compound & space group & method & remark & highest zone-center phonon [cm⁻¹] \\
\hline
RbBa$_{2}$AgTe$_{2}$O & P-1, no. 2 & ML-r2SCAN+rVV10 & without LO-TO splitting & 357 \\
CaY$_{2}$HfSe$_{6}$ & R3, no. 146 & ML-r2SCAN meta-GGA & without LO-TO splitting & 233 \\
AcNiSn$_{3}$ & I4mm, no. 107 & ML-r2SCAN meta-GGA & without LO-TO splitting & 204 \\
Ba9Mg2Zn2Ru4O23 & P-1 & ML-r2SCAN meta-GGA & without LO-TO splitting & 739 \\